Calculated results with some random noise added

| crystal | symmetry | case | theory | remark | binding energy (positive if they attract) (N_C(+1) + v_Si(0) → N_C–v_Si(+1)) [eV] |
|---|---|---|---|---|---|
| 4H-SiC | P63mc | N at a C site next to the Si vacancy | approximate HSE06 | N_C–v_Si can rearrange into a lower defect; v_Si can rearrange into a lower defect | 0.39 |